Learned estimates of DFT results for materials that may not exist (not first-principles results)

Crystal & Space group & Method & Refractive index n$_c$ at 589 nm \\
\hline
hexagonal MgPbCaCl$_6$ & No. 194 & ML-r2SCAN+rVV10 shifted to the HSE06 gap & 1.85 \\
orthorhombic Na$_2$CsAs & No. 59 & ML-r2SCAN+rVV10 shifted to the HSE06 gap & 3.12 \\
monoclinic Cu$_4$CeLaSr$_4$O$_{10}$ & No. 12 & ML-r2SCAN shifted to the HSE06 gap & 2.14 \\
Rb3Ta5O14 & P-62m & ML-r2SCAN+U shifted to the HSE06 gap & 2.14 \\
orthorhombic Cs$_2$TeSe$_2$ & No. 72 & ML-r2SCAN shifted to the HSE06 gap & 2.76 \\
C6H12ClNO2 & P21 & ML-r2SCAN+rVV10 shifted to the HSE06 gap & 1.60 \\
CuP2O6 & Amm2 & ML-r2SCAN+U shifted to the HSE06 gap & 1.60 \\
orthorhombic C$_2$H$_3$N & No. 36 & ML-r2SCAN+rVV10 shifted to the HSE06 gap & 1.60 \\